{"compound": "Bi2FeO6", "space_group": "P42/mnm, tetragonal", "method": "ML-r2SCAN+U", "Drude plasma energy ħΩ_p [eV]": 1.9}
{"compound": "WTe14Al", "space_group": "P4/mmm", "method": "ML-DFT (r2SCAN)", "Drude plasma energy ħΩ_p [eV]": 3.5}
{"compound": "Er4Pa5CuBRu3", "space_group": "P4/m, tetragonal", "method": "ML-r2SCAN, from the Fermi surface", "mean intraband plasma frequency [eV]": 2.0}
{"compound": "Rh2Au3", "space_group": "I4/mmm, tetragonal", "method": "ML-DFT (r2SCAN)", "Drude plasma energy ħΩ_p [eV]": 5.5}
{"compound": "Ba6PtZnAu", "space_group": "P-31c", "method": "ML-DFT (r2SCAN)", "Drude plasma energy ħΩ_p [eV]": 1.9}
{"compound": "PtSi2As2", "space_group": "P21/c", "method": "ML-DFT (r2SCAN)", "Drude plasma energy ħΩ_p [eV]": 1.9}
{"compound": "RhNi2Ti", "space_group": "Pmmn, orthorhombic", "method": "ML-DFT (r2SCAN)", "Drude plasma energy ħΩ_p [eV]": 3.3}
{"compound": "NiScO3", "space_group": "I4/mcm, tetragonal", "method": "ML-r2SCAN+U", "Drude plasma energy ħΩ_p [eV]": 2.3}
{"compound": "TiGa3PtNi3", "space_group": "R3, rhombohedral", "method": "ML-DFT (r2SCAN)", "Drude plasma energy ħΩ_p [eV]": 2.6}
{"compound": "In4Cu5Si3Ni3", "space_group": "P-31m, trigonal", "method": "ML-DFT (r2SCAN)", "Drude plasma energy ħΩ_p [eV]": 5.3}
{"compound": "Zn4Mg8Ca", "space_group": "I4/mmm, tetragonal", "method": "ML-DFT (r2SCAN)", "Drude plasma energy ħΩ_p [eV]": 5.4}
{"compound": "Fe2IrPt2", "space_group": "Immm", "method": "ML-DFT (r2SCAN)", "Drude plasma energy ħΩ_p [eV]": 4.3}